Values estimated by a neural network (not simulated directly):

Pm-3m PrCd(100) on Pnma Sb2Se3(100) was studied in ML-r2SCAN+rVV10 with HSE06 band edges (remark: this method failed a lab check; 4f levels left out), where its n-type barrier height equals 0.43 eV.
Cr2ZrGeS6 (Fdd2, #43) was studied in ML-DFT-r2SCAN, where its K_0 equals 63 GPa.
Within ML-r2SCAN with HSE06 band edges, the Zr2Si/GaN(10-10) metal-semiconductor junction (remark: this method failed a lab check) is found to have an n-type barrier height of 0.78 eV.
S on Ti's site in TiSiS4 (I-4) was studied in ML-DFT-HSE06 (remark: further charges may be stable), where its E(+/0) - E_VBM equals 0.80 eV.
glassy magnesium germanium oxynitride (Ge/(Mg+Ge) = 0.24, N/(N+O) = 0.38) was studied in ML-r2SCAN with HSE06's shift (remark: a learned potential made the glass; this method failed a lab check), where its predicted Tauc gap equals 3.18 eV.
BeCN2 (P21/c) was studied in ML-DFT-r2SCAN, where its hole effective mass m_h* equals 1.17 mₑ.
Cd in Au at 650 K was studied in ML-DFT-r2SCAN, where its free energy of grain boundary segregation equals -0.23 eV.
Within ML-r2SCAN+rVV10 with HSE06 band edges, AlN(10-10) contacted by AuZn(110) (remark: this method failed a lab check) is found to have an n-type barrier height of 3.09 eV.
Within ML-r2SCAN+rVV10, single-layer MoS2 supported on W(111) is found to have a W_ad (unrelaxed) of 2.20 J/m^2.
Within ML-DFT-HSE06, TbY2Lu9F18 (P2/m, #10) (remark: 4f levels left out) is found to have a predicted E_gap of 1.07 eV.
Within ML-DFT-HSE06, the Cd3Ge2O7 (1 0 0) surface (Cmc21, #36) (from the bulk band edges) is found to have an ionization potential of 6.74 eV.
CeVFePd2O8 (P1, #1) was studied in ML-r2SCAN+U, where its hole effective mass m_h* equals 4.7 mₑ.
single-layer WSe2 supported on Fe(110) was studied in ML-r2SCAN+rVV10, where its W_ad (unrelaxed) equals 1.19 J/m^2.
glassy Hf0.48Si0.3Sr0.22O1.78 was studied in ML-r2SCAN+rVV10 (remark: a learned potential made the glass), where its formation energy per atom equals -3.45 eV atom⁻¹.
Within ML-DFT-r2SCAN, I4ZnGe3 (Pmm2, #25) is found to have a shear modulus μ of 9.3 GPa.
CsMoO2(VO4) (Fddd, #70) was studied in ML-DFT-r2SCAN, where its hole effective mass m_h* equals 6.5 mₑ.